Surrogate-model predictions (not first-principles results).

Cs4K2Cd6Te3As3Cl3 [I4mm] by ML-r²SCAN -> 11 component of the elastic stiffness tensor in Voigt notation 46 GPa